ML estimates for possibly hypothetical materials (not simulated directly).

According to ML-RPBE, the (100) surface of Mg4Zn8Cu3O15 in P42/mnm has a hydrogen adsorption energy calculated with the RPBE functional of -1.1 eV.
At the ML-RPBE level, the (010) surface of orthorhombic YMgInAl in Pmmm, #47 shows a carbon adsorption energy calculated with the RPBE functional of 2.4 eV.